Estimated by a model fitted to DFT

compound	theory	remark	ideal work of separation (W_sep) [J m⁻²]
cubic scandium dodecaboride (110)/orthorhombic Zr2Se(100) interface	ML-r2SCAN+rVV10	-	2.64
cubic platinum diphosphide (110)/rock-salt sodium iodide (110) interface	ML-r2SCAN+rVV10	-	0.45
P63mc ZnO(10-10) on P4/mbm KAlF4(001)	ML-r2SCAN+rVV10	-	0.37
Fm-3m Cu(110) on Fm-3m Li3Sb(100)	ML-r2SCAN+rVV10	this method failed a lab check: work of separation	1.67
trigonal MgBe2N2(0001)/monoclinic Ga4GeO8(20-1) interface	ML-r2SCAN+rVV10	-	0.92
CsCl-type LiTl(111)/antifluorite lithium oxide (111) interface	ML-r2SCAN+rVV10	this method failed a lab check: work of separation	0.62